Machine-learning estimates for possibly hypothetical materials (not simulated directly)

According to ML-r2SCAN, N7 P3 Sc2 in P-42$_{1}$m, #113 has an electronic permittivity of 5.51.
At the ML-r2SCAN level, Ba3 Mo1 O6 in R-3, #148 shows an electronic permittivity of 4.14.
According to ML-HSE06, Al1 Li1 Mg1 Se3 in Cc, #9 has an electronic permittivity of 4.40.
At the ML-r2SCAN level, Ba2 Se3 in C2/m, #12 shows an electronic permittivity by r2SCAN of 5.68.
According to ML-r2SCAN, B2 O6 Rb3 Y1 in Pnnm, #58 has an electronic permittivity of 2.75.
According to ML-HSE06, Fe1 Ga1 O7 Si1 Sr2 in Pc, #7 has an electronic permittivity of 3.05.
According to ML-r2SCAN, Mo16 O64 Sn1 Zr7 in C2/m, #12 has an electronic permittivity by r2SCAN of 3.64.
According to ML-r2SCAN+U and HSE06, CuGaSbO5 in C2/c has an electronic permittivity of 3.79.
According to ML-r2SCAN and HSE06, Ca1 La1 O6 Ru1 Zn1 in P-1, #2 has an electronic permittivity of 5.32.
According to ML-r2SCAN, Sb1 Sc1 Te3 in R3m, #160 has an electronic permittivity of 17.8.
At the ML-r2SCAN level, Ag1 Ba8 P5 in P1, #1 shows an electronic permittivity by r2SCAN of 9.4.
According to ML-r2SCANh, Al1 Au2 P3 S12 in P-42m, #111 has an electronic permittivity of 4.79.
At the ML-HSE06 level, Ge1 In1 O3 in P-31m, #162 shows an electronic permittivity of 3.69.
According to ML-r2SCAN, Ca1 Cu6 La4 S10 in P-1, #2 has an electronic permittivity of 8.0.
At the ML-r2SCAN level, YAl2F9 in P63mc shows an electronic permittivity by r2SCAN of 1.88.
At the ML-r2SCANh level, Ba2 Li3 N4 Ta1 in C2/c, #15 shows an electronic permittivity of 5.05.
According to ML-HSE06, Al4 O7 Sr1 in C2/c, #15 has an electronic permittivity of 2.61.
At the ML-HSE06 level, Be1 Cd3 Se4 in P-43m, #215 shows an electronic permittivity of 6.01.
At the ML-HSE06, on the structure from r2SCAN level, Zn3Hg3Ge2S8 in P1 shows an electronic permittivity in HSE06 of 6.54.
According to ML-HSE06, CeZr3O8 in C2/c has an electronic permittivity of 4.84.
According to ML-r2SCAN, Lu1 O3 Sc1 in R-3, #148 has an electronic permittivity of 4.18.
According to ML-r2SCAN and HSE06, Ag2 Cd3 Cu4 Ge1 S12 Si2 in Pc, #7 has an electronic permittivity of 6.06.
According to ML-PBEsol+U, HfSiAg4Ir2O10 in Ibam has an electronic permittivity of 8.4.
At the ML-r2SCAN level, K2 O8 Pb1 S2 in R-3m, #166 shows an electronic permittivity of 2.87.
According to ML-HSE06, on the structure from r2SCAN, Ni1 Np1 O8 Sn2 in Cmmm, #65 has an electronic permittivity of 4.64.
According to ML-r2SCAN, As3 Ge3 Mg2 P3 Te4 in C2, #5 has an electronic permittivity by r2SCAN of 11.9.
According to ML-HSE06, SrAgScTe2S in Cmcm has an electronic permittivity of 8.2.
According to ML-HSE06, Au2 F8 Sr1 in I422, #97 has an electronic permittivity of 2.34.
According to ML-HSE06, Ga1 S9 Sb1 Y4 in P1, #1 has an electronic permittivity of 6.60.
At the ML-r2SCAN and r2SCAN+rVV10 level, Br2 Cl1 Ir1 in C2/m, #12 shows an electronic permittivity of 5.30.
At the ML-HSE06 level, Na$_{2}$Sn(OH)$_{6}$·2H$_{2}$O in P2$_{1}$/c, #14 shows an electronic permittivity of 2.37.
At the ML-HSE06 level, Al1 Ca2 Nb1 O6 in P1, #1 shows an electronic permittivity of 3.94.